None of the values below was calculated or measured; each is a machine-learned estimate of what the named method would yield. Some random noise has been added.

For reference, the surrogate r2SCAN film-substrate work of separation (including relaxation, with the impurity remaining on the surface where it is more stable) for Rh(001) deposited over 1/2 ML of S on MoN(10-11) (δ-MoN structure) (remark: not checked against measurements) is about 1.2 J/m2.
Turning to K(110) on C-terminated W2C(110) (ζ-Fe2N structure) with F at an areal density of 3.3 nm^-2 where the two meet (remark: this method has passed no lab check, and failed one on pairs that react), the surrogate r²SCAN+rVV10 relaxed adhesion energy (work per area to split the interface, minimized over which surface keeps the impurity) amounts to 1.2 J/m2.
The surrogate r2SCAN number for the relaxed film-substrate work of separation of NiAl(110) on BeAl2O4(100) (olivine structure) with an amount of B equivalent to 0.19 ML trapped beneath the film (remark: not checked against measurements) is 1.27 J/m2.
Going by surrogate r2SCAN, the relaxed film-substrate work of separation for K(110) in contact with Ta2C(01-11) (anti-CdI2 structure) across an interface containing H impurities at 1.6e14 cm⁻² (remark: not checked against measurements) should be 0.68 J/m2.
When the NiAl(110)/MoC(10-10) (tungsten carbide structure) stack with 1.4e15 atoms/cm² of N between the layers (remark: not checked against measurements) is treated with surrogate r2SCAN, the relaxed adhesion energy (work per area to split the interface, minimized over which surface keeps the impurity) is 2.0 J/m2.
Checked the surrogate r2SCAN relaxed film-substrate work of separation for Ni(001) bonded to MgTiO3(10-14) (ilmenite structure) with N at an areal density of 12.0 nm^-2 in between (remark: not checked against measurements) and got about 0.21 J/m2.
If you need the work of separation after relaxation for In(101) on ZrO2(001) (tetragonal zirconia structure) with C at a coverage of 0.43 ML where the two meet (remark: not checked against measurements), surrogate r2SCAN gives 0.40 J/m2.
The table lists the surrogate r²SCAN+rVV10 work of separation after relaxation for Rh(111) on Li3PO4(110) (lithiophosphate structure) with 6.5e14 atoms/cm² of O between them (remark: this method failed a lab check: a work of adhesion's change between two substrates) as 0.5 J/m2.
